The numbers that follow are not calculations or measurements: all are machine-learned estimates of what the specified method would give. Some random noise has been added.

Our surrogate DFT-r2SCAN estimate of the segregation energy (minimum dopant energy over interface sites minus its energy within the semiconductor) for W at an interstitial site placed at the Na (bcc)-on-Ge (110) interface (remark: an idealized interface) is -1.29 eV.
The surrogate DFT-r2SCAN value of the segregation energy per atom (most stable interface position minus a position inside the semiconductor) for the Pd_i defect at an interface site in the ZrGe2 (C49)/Ge (110) stack (remark: an idealized interface) is about -1.9 eV.
The surrogate DFT-r2SCAN segregation energy for an interstitial Sc atom at the interface of YIn3 on Si (110) (remark: an idealized interface) is -1.85 eV.
Surrogate DFT-r2SCAN | interstitial Ni at the interface of Ba (bcc) on SiGe (110) (remark: an idealized interface) | bulk-to-interface transfer energy (dopant energy at the best interface site minus that in the semiconductor) | -1.0 eV
The predicted segregation energy (best interface site versus semiconductor bulk, negative values favour pile-up) for a single N interstitial sitting between the La5Si3 film and the Si (100) surface (remark: an idealized interface), using surrogate DFT-r2SCAN, is -2.4 eV.
The short answer is that the surrogate DFT-r2SCAN best-site segregation energy for the W interstitial at the Pt2Ge/Si (111) interface (remark: an idealized interface) is -1.5 eV.
Going by surrogate DFT-r2SCAN, the segregation energy per dopant atom for Ga on a host lattice site at the Ge (100) face beneath a layer of amorphous Lu0.8Nb0.2O1.7 (remark: an idealized interface; a learned potential made the glass) should be 0.0 eV.
Surrogate DFT-r2SCAN solute segregation energy (energy with the dopant at its preferred interface site less that with it in the semiconductor) for the CaGe (CrB type)/Si (100) heterointerface hosting the C interstitial (remark: an idealized interface): -1.6 eV.
Surrogate DFT-r2SCAN interface segregation energy for the Na_i defect at the NiSi/Ge (111) interface (remark: an idealized interface): about -1.05 eV.
The surrogate DFT-r2SCAN segregation energy (best interface site versus semiconductor bulk, negative values favour pile-up) for a substitutional Te atom at the interface of Si (100) with an overlayer of ZrGe (remark: an idealized interface) is -2.04 eV.
Modelling an interstitial Li atom at the interface between Ti2Cu3 (relaxed from COD 1525232) and Si (110) (remark: an idealized interface) with surrogate DFT-r2SCAN, one finds that the segregation energy (energy change on moving the dopant from inside the semiconductor to its most stable interface site) is -0.33 eV.
In this work, the segregation energy (dopant energy at the best interface site minus that inside the semiconductor) for one Ge atom in place of a host Si atom at the junction of amorphous Zr0.6Tm0.4O1.54N0.17 and Si (100) (remark: an idealized interface; a learned potential made the glass) at the surrogate DFT-r2SCAN level is about 0.2 eV.
What does surrogate DFT-r2SCAN give for the segregation energy (energy change on moving the dopant from inside the semiconductor to its most stable interface site) of interstitial Sc at the interface of Ca5Ge3 on SiGe (100) (remark: an idealized interface)? -1.4 eV.
Modelling substitutional S on the Si site at the interface of Si (100) with an overlayer of amorphous La2O3 (remark: an idealized interface; a learned potential made the glass) with surrogate DFT-r2SCAN, one finds that the segregation energy is -0.5 eV.
Turning to the As_Ge substitutional defect at the Ge (110) face beneath a layer of Lu3Si5 (remark: an idealized interface), the surrogate DFT-r2SCAN energy of segregation (dopant at the optimal interface site minus dopant in the semiconductor) amounts to -1.5 eV.
